Estimates from a network trained on simulations for materials that may not exist.

A (10-10) slab of hexagonal NaNp2S3 (space group P63/mmc) was studied in ML-r2SCAN, where its surface energy σ equals 0.68 J/m².